At the ML-r²SCAN+rVV10 level, BL Ni2Bi2Te5 (remark: this method failed a lab check) shows a work of separation of 0.393 J/m2.
At the ML-r²SCAN level, an isolated Si solute atom in bcc Mo shows a solution energy relative to the elemental solute of -0.54 eV.
At the ML-HSE level, Ti21.5Al13.8Y5.3O35.7N23.8 glass (remark: a learned potential made the glass) shows a predicted E_g including tail states of 3.09 eV.
At the ML-HSE06 + SOC level, the InGaAs (18.75% In)–Al0.25Ga0.75As0.8125Sb0.1875 heterointerface grown on Si0.40625Ge0.59375(001) (remark: this method failed a lab check) shows a valence band offset of the first layer with respect to the second layer of -0.09 eV.
According to ML-r²SCAN with HSE06 band edges, Te on Br's site in Cu3P4S3Br3 (space group Pnma) (remark: further charges may be stable) has a (-/0) thermodynamic transition level above the valence band edge of 1.44 eV.
At the ML-r²SCAN+rVV10 level, the (201) surface of Zn2Al3Sb3Te2 (space group C2) shows an ionization potential of 5.18 eV.
According to ML-r²SCAN+rVV10, NiIrBi6 (space group R3) has a heat of formation of 0.03 eV atom⁻¹.
At the ML-r²SCAN+rVV10 level, neutral V_As in rhombohedral RbAsAl (space group No. 148) (at the As-rich extreme) shows an E_form of 3.37 eV.
According to ML-r²SCAN, triclinic Nd2OS2 (space group No. 1) has an ε_inf of 5.79.
At the ML-r²SCAN, from the Fermi surface level, orthorhombic ZrFeRh (space group No. 74) shows an average Drude plasma frequency of 3.39 eV.
According to ML-r²SCAN+rVV10, orthorhombic Sb5As2P3Se20 (space group No. 63) has a conduction-band effective mass of 0.76 m₀.
At the ML-HSE level, CaTaO2N (space group P21/c) shows an ε_inf of 5.96.